Approximate values from a learned model for known or invented materials (not simulated directly):

* lanthanum scandium nitride (La2ScN3) (P63mc), magnesium dopant on a lanthanum site (MgLa): ML-r2SCAN (remark: further charges may be stable) (0/−) level relative to the valence band maximum 0.20 eV
* amorphous (Ga2O3)0.67(In2O3)0.33: ML-r2SCAN+rVV10 (remark: a learned potential made the glass) modulus of elasticity 115 GPa
* SrFeMoO4 (Pmc21): ML-r2SCAN+U shear modulus 77 GPa
* gold niobium selenide (AuNbSe4) (P63/mmc): ML-r2SCAN+rVV10 estimated bandgap 0.00 eV